Within ML-r2SCAN, rhombohedral Ge17C18 in R3 is found to have an electronic permittivity of 7.8.
A (102) slab of tetragonal Sc8Mo in I4/mmm was studied in ML-r2SCAN, where its work function equals 3.3 eV.
Within ML-HSE06, a gallium-on-rubidium substitution in trigonal RbKTeO3 in P-3 (remark: further charges may be stable) is found to have a transition level above valence band (0/-1) of 4.0 eV.
A (103) slab of orthorhombic Ca2SnO4 (calcium orthostannate) in Imma was studied in ML-r2SCAN+rVV10, where its surface energy equals 1.3 J/m2.
Within ML-r2SCAN, trigonal KAl3Si2F18 in P-3m1 is found to have a hole mass of 15 m_e.
Within ML-r2SCAN, triclinic NiFe2TaO6 in P1 (remark: without LO-TO splitting) is found to have a highest zone-center phonon frequency of 738 cm-1.
Within ML-r2SCAN with HSE06 band edges, GaAs(001) contacted by VPd3 (remark: this method failed a lab check) is found to have an electron barrier of 0.7 eV.
RaTaNbS4 in Pbcm (temperature: 300) was studied in ML-r2SCAN, where its mean lattice thermal conductivity with one isotope of each element at 300 K by the Boltzmann equation in r2SCAN equals 6 W/(m K).